Estimated by a model fitted to DFT

[ML-predicted hybrid DFT (HSE06)] h-BN, Na-Cr pair (Na_i–Cr_i) (remark: shallow levels aren't counted): charge-state transition level (0/+) referenced to the VBM = 3.9 eV
[ML-estimated hybrid DFT (HSE06)] C (space group Fd-3m), complex formed by a substitutional vanadium atom and a substitutional Be atom (remark: shallow levels aren't counted): acceptor ionization energy (-/0) = 2.16 eV